{"compound": "Na₂TlGaSn₃P₂O₁₂", "space_group": "P2/m, No. 10", "method": "ML-DFT-HSE06", "predicted E_gap [eV]": 3.4}